Values estimated by a neural network.

compound, space group, system, method, remark, result
Na2SO4, Fddd, "O vacancy, in the growth that favours it most", ML-r2SCAN with HSE06 band edges, further charges may be stable, formation energy with Fermi level in mid gap 0.9 eV
amorphous La94Al6 oxide, -, -, ML-r2SCAN meta-GGA, a learned potential made the glass, static dielectric constant 26
Ba4Nb9ZnFe24Sn, I4/mmm, -, ML-r2SCAN meta-GGA, -, plasma frequency 1.9 eV
Se2SnS4, "P3m1, No. 156", temperature: 300, ML-r2SCAN+rVV10, -, mean lattice thermal conductivity with one isotope of each element at 300 K by the Boltzmann equation in r2SCAN 3 W/(m K)
Mn24Si4Ge4ClO32F15, "P2, No. 3", -, ML-r2SCAN+U, -, shear modulus 37 GPa
Ca3P6O6N8, "P-3, No. 147", "Ca vacancy diffusion, ion charge: 2, path: the easiest", ML-HSE06 on a learned potential's paths, -, migration barrier 1.9 eV
Rb2ThF6, "P-62m, No. 189", -, ML-r2SCAN meta-GGA, -, electronic permittivity 2.3
"silicon-arsenic-selenium glass (21 at.% Si, 37 at.% As and 42 at.% Se)", -, -, ML-r2SCAN+D3, a learned potential made the glass, formation energy -0.2 eV/atom
CsRbTe3, "Cmc21, No. 36", -, ML-r2SCAN meta-GGA, -, shear modulus 6 GPa
C12H24S4, "P21, No. 4", "neutral point defect V_S, S-rich", ML-r2SCAN+rVV10, -, formation energy 1.4 eV
Mg28.9Ge9.6B5.3O56.1 glass, -, -, ML-r2SCAN meta-GGA, a learned potential made the glass, static dielectric constant 9
magnesium telluride, "P63mc, No. 186", "(21-30) surface, from the bulk band edges", ML-r2SCAN meta-GGA, -, ionization potential 6.2 eV
MgZn2Te3, "R3m, No. 160", (11-20) surface, ML-r2SCAN+rVV10, -, surface energy 0.4 J/m2
"Ga0.6875Al0.3125N/In0.25Al0.3125Ga0.4375N, pseudomorphic on GaN(10−10)", -, -, ML-HSE06 with spin–orbit coupling, this method failed a lab check, hole barrier from the first layer into the second -0.2 eV
CsCrOsO6, "C2, No. 5", point defect I_O, ML-HSE06 hybrid DFT, further charges may be stable, transition level above valence band (0/-1) 1.6 eV
"non-crystalline copper-zirconium-silicon (44 at.% Cu, 29 at.% Zr and 27 at.% Si)", -, -, ML-r2SCAN meta-GGA, a learned potential made the glass, formation energy -0.4 eV/atom
kesterite-type copper magnesium tin selenide, -, point defect N_Se, ML-DD-RSH-CAM, further charges may be stable, transition level above valence band (0/-1) 0.8 eV
Sr2SnSe4, "Ama2, No. 40", -, ML-HSE06 hybrid DFT, -, estimated band gap 2.8 eV
Cs4RbSiPAs2, "P21/m, No. 11", (001) surface, ML-r2SCAN meta-GGA, -, surface energy 0.2 J/m2
RbTa(AsO4)2, C2/m, (001) surface, an ML model of the study of adsorption in HSE06+D4 (starting from r2SCAN's structures), -, adsorption energy of OH by HSE06+D4 2.7 eV
MgHgSeS, R3m, O on Se's site, "an ML model of the study of a defect (r2SCAN+rVV10, against HSE06's band edges)", further charges may be stable, "defect's formation energy in mid-gap, under the growth that favours it 1.9 eV"
MnNi4In3, "R-3m, No. 166", (01-18) surface, ML-r2SCAN meta-GGA, -, adsorption energy of CO by r2SCAN -1.8 eV
ordered Sr0.75Ca0.25F2, "P21, No. 4", -, ML-r2SCAN meta-GGA, without LO-TO splitting, highest zone-center phonon 398 cm-1
NdSb3Te6, "P21/m, No. 11", -, ML-r2SCAN meta-GGA, -, static dielectric constant 40
Na3Li3Gd4O9, Cm, (11-2) surface, ML-r2SCAN meta-GGA, -, surface energy 0.8 J/m2
"barium-gallium-tellurium-sulfur glass (14 at.% Ba, 13 at.% Ga, 43 at.% Te and 30 at.% S)", -, -, ML-r2SCAN+rVV10, a learned potential made the glass, Young's modulus 24 GPa
Ti6RuRh5, "Immm, No. 71", -, ML-r2SCAN meta-GGA, -, plasma frequency 4.1 eV
amorphous ZrO2 with a Fe3Ti overlayer, -, -, ML-r2SCAN meta-GGA, a learned potential made the glass; this method failed a lab check, effective work function 4.0 eV
Cs2TiGeW2O8(AsO4)2, "P1, No. 1", -, ML-DD-r2SCANH with spin-orbit coupling, -, estimated band gap 6.1 eV
Pd2ZnIn2, P4/mbm, -, ML-r2SCAN meta-GGA, -, plasma frequency 5.8 eV
amorphous Zr37Ti31Hf22Ta10 oxide, -, -, ML-r2SCAN with HSE06's shift, a learned potential made the glass; this method failed a lab check, estimated Tauc gap 4.4 eV